Neural-network predictions:

[ML-r²SCAN, quasi-harmonic to first order] Sr2WO4 in Fd-3m: average linear CTE at 300 K (r2SCAN) = 5.7 ppm/°C
[ML-r²SCAN+rVV10] cadmium germanium diphosphide (CdGeP2) in #122: α_V/3 at 300 K = 5.5 ppm/°C
[ML-r²SCAN, quasi-harmonic to first order] LaNi2 in Fd-3m: average linear CTE at 300 K (r2SCAN) = 14.6 ppm/°C
[ML-r²SCAN+U] NaTlTa2O6 in #62: α_V/3 at 300 K = 9.2 ppm/°C
[ML-r²SCAN, quasi-harmonic to first order] Sr3Ga8Si40Au3 in #223: average linear CTE at 300 K (r2SCAN) = 7.3 ppm/°C
[ML-r²SCAN, quasi-harmonic to first order] YZrNi8B2 in #191: average linear CTE at 300 K (r2SCAN) = 9.8 ppm/°C
[ML-r²SCAN, quasi-harmonic to first order] ScHf4N in C2/c: average linear CTE at 300 K (r2SCAN) = 6.9 ppm/°C
[ML-r²SCAN] tungsten diboride (WB2) in #191: α_V/3 at 300 K = 7.0 ppm/°C
[ML-r²SCAN] ZrRh12 in #65: α_V/3 at 300 K = 8.6 ppm/°C
[ML-r²SCAN, quasi-harmonic to first order] V2FeSi in #225: average linear CTE at 300 K (r2SCAN) = 8.6 ppm/°C
[ML-r²SCAN] Ca5Mg2Co2Sn9 in P4/mmm: α_V/3 at 300 K = 17.8 ppm/°C
[ML-r²SCAN, quasi-harmonic to first order] RhSi4P4 in #1: average linear CTE at 300 K (r2SCAN) = 6.0 ppm/°C